# Machine-learning estimates for materials that may not exist (not calculations)

We ran ML-HSE on BeSc6Mg2Se12 (No. 127) and found that its ε∞ is 7.0.
We ran ML-r²SCAN on CaSi/BAs(110) and found that its interface energy is -0.2 J m⁻².
When interstitial Dy in Rb5DyO4 (Pbca) (in the growth that favours it most) is calculated with ML-r2SCAN with HSE06 band edges (remark: further charges may be stable), the energy of defect formation with the Fermi level at the gap centre is 2.4 eV.
We ran ML-HSE on ZrVO4F·H2O (No. 1) and found that its predicted band-gap energy is 4.2 eV.
We ran an ML model of a dielectric-dependent hybrid + spin-orbit coupling on the junction between LaInO3 and Sr0.5Pb0.5TiO3, strained to SrHf0.5Ti0.5O3 (001) (remark: this method failed a lab check) and found that its valence band offset of the first layer with respect to the second layer is -0.8 eV.
We ran ML-r2SCAN with HSE06 band edges on Ti3Cu4/AlGaN2(000-1) (remark: this method failed a lab check) and found that its n-type SBH is 1.4 eV.
We ran ML-GGA-PBEsol on Co3FeYB (No. 63) and found that its room-temperature resistivity is 52 uOhm cm.
We ran ML-r²SCAN on AlSr3N3 (No. 63) and found that its electron band mass is 0.3 m₀.
We ran ML-r²SCAN on LaTc2 (P6/mmm) and found that its plasma frequency is 4.4 eV.
When the junction between GaSb and Al0.375Ga0.625As0.25P0.75, strained to GaAs (001) is calculated with ML-HSE06 + spin-orbit coupling (remark: this method failed a lab check), the valence band offset of the first layer with respect to the second layer is 1.5 eV.
We ran ML-r²SCAN on a-Al2O3 covered by AgTa (remark: a learned potential made the glass) and found that its unrelaxed work of separation is 0.8 J m⁻².
We ran ML-r2SCAN+rVV10 with HSE06 band edges on the platinum interstitial in InCdPS (No. 160) (growth conditions most conducive to defect formation) (remark: further charges may be stable) and found that its energy of defect formation with the Fermi level at the gap centre is 2.8 eV.
We ran ML-r2SCAN+rVV10 on BL V3IrS8 (remark: this method failed a lab check) and found that its work of separation W_sep is 0.37 J m⁻².
We ran ML-GGA-PBEsol on Sc3ZrLa12N16 (No. 42) and found that its room-temperature resistivity is 79 uOhm cm.
When Sc9Ga2Mo (P63) is calculated with ML-r²SCAN, the plasma frequency is 1.5 eV.
We ran ML-DD-RSH-CAM on a vacant carbon site in Si3PtC13 (No. 1) (remark: further charges may be stable) and found that its E(1+/0) - E_VBM is 0.3 eV.
We ran ML-r2SCAN+U on HgBiO2Cl (No. 11) and found that its ΔEf is -1.0 eV/atom.
We ran ML-r2SCAN+rVV10 on a film of tetragonal CuAu(101) on monoclinic Ta2Te3(20-1) (remark: this method failed a lab check) and found that its W_sep is 0.8 J m⁻².
We ran ML-r2SCAN with HSE06 band edges on LaRh2/Si(001), with Li segregated at the interface (remark: this method failed a lab check) and found that its n-type SBH is 0.5 eV.
We ran an ML model of a dielectric-dependent hybrid + spin-orbit coupling on the junction between β-AlGaO3 and β-(Al0.375Ga0.625)2O3, strained to β-Ga2O3 (−201) (remark: this method failed a lab check) and found that its conduction band offset of the second layer with respect to the first layer is -0.3 eV.
When the junction between Sr0.5Pb0.5HfO3 and SrZr0.5Sn0.5O3, strained to LaAl0.75Y0.25O3 (001) is calculated with an ML model of a dielectric-dependent hybrid + spin-orbit coupling (remark: this method failed a lab check), the conduction band offset of the second layer with respect to the first layer is 1.5 eV.
We ran ML-r2SCAN+rVV10 on a-Ge–Si–Sb (21 at.% Ge, 33 at.% Si and 46 at.% Sb) (remark: a learned potential made the glass) and found that its mass density is 5.1 g/cm3.
When ML antimonene contacted by Bi(0001) is calculated with ML-r2SCAN+rVV10 with HSE06 band edges (remark: this method failed a lab check), the n-type SBH is 0.6 eV.
We ran ML-r2SCAN on a learned potential's paths on Ni migration by the vacancy mechanism in YAl2Ni12Au3 (P2) (path: the easiest) and found that its migration energy ΔEm is 1.0 eV.
We ran ML-r2SCAN with HSE06 band edges on WB/6H-SiC(0001) (remark: this method failed a lab check) and found that its n-type SBH is 1.1 eV.
We ran ML-r²SCAN on Pt–Mg–Hf metallic glass (57 at.% Pt, 30 at.% Mg and 13 at.% Hf) (remark: a learned potential made the glass) and found that its mass density is 12.2 g/cm3.
When the junction between InP and Hg0.375Mg0.625Se0.8125Te0.1875, strained to InP (110) is calculated with ML-HSE06 + spin-orbit coupling (remark: this method failed a lab check), the valence band offset of the first layer with respect to the second layer is 0.1 eV.
When V2SrThO8 (No. 119) is calculated with ML-r²SCAN (remark: without LO-TO splitting), the highest Γ-point phonon frequency is 917 cm-1.
We ran ML-r²SCAN on amorphous boron silicon oxide (Si/(B+Si) = 0.12) (remark: a learned potential made the glass) and found that its ε(0) is 3.6.
When MnCs2SiO4 (No. 36) is calculated with ML-r2SCAN+U, the predicted band-gap energy is 3.3 eV.
We ran ML-r²SCAN on the Y5As2O10Br(100) surface (No. 12) and found that its surface formation energy is 0.5 J m⁻².
We ran ML-r2SCAN+rVV10 on a film of hexagonal GaN(11-20) on cubic MgPd(110), lattice match 4 (remark: this method failed a lab check) and found that its W_sep is 1.9 J m⁻².